compound, method, remark, density (d) [g/cm3]
"amorphous AlTaON (26.3 at.% Al, 12.9 at.% Ta, 38.9 at.% O and 21.9 at.% N)", ML-r2SCAN+rVV10, a learned potential made the glass, 5.70
amorphous Ge16Sb31S26Se27, ML-r2SCAN+rVV10, a learned potential made the glass, 4.55
"amorphous Fe-B-Si-Y (11 at.% B, 9 at.% Si and 5 at.% Y, balance Fe)", ML-r2SCAN, a learned potential made the glass, 6.87
"amorphous Hf-Sb (22 at.% Sb, balance Hf)", ML-r2SCAN+rVV10, a learned potential made the glass, 12.69
"amorphous hafnium yttrium tin oxide (Y/(Hf+Y+Sn) = 0.27, Sn/(Hf+Y+Sn) = 0.13)", ML-r2SCAN+rVV10, a learned potential made the glass, 7.99
"amorphous boron niobium aluminum oxide (Nb/(B+Nb+Al) = 0.34, Al/(B+Nb+Al) = 0.04)", ML-r2SCAN+rVV10, a learned potential made the glass, 3.01
amorphous Si77La23 oxynitride with 20% N, ML-r2SCAN+rVV10, a learned potential made the glass, 3.60
"amorphous LaHfYON (29.4 at.% La, 9 at.% Hf, 2.4 at.% Y, 46.2 at.% O and 13 at.% N)", ML-r2SCAN+rVV10, a learned potential made the glass, 6.79